Sr2Sc2SiO7 (No. 4) was studied in ML-r²SCAN, where its low-frequency dielectric constant equals 13.2.

non-crystalline 68Ta2O5-17Nb2O5-15La2O3 (mol%) was studied in ML-r²SCAN (remark: a learned potential made the glass), where its static k value equals 20.0.

The point defect Se_In in YInSe2 (No. 160) was studied in ML-r²SCAN+rVV10 with HSE06 band edges (remark: further charges may be stable), where its (0/-) thermodynamic transition level above the valence band edge equals 0.00 eV.

Within ML-r²SCAN with HSE06 band edges, Zr2Ga/AlN(0001) (remark: this method failed a lab check) is found to have an Ec − EF at the interface of 2.53 eV.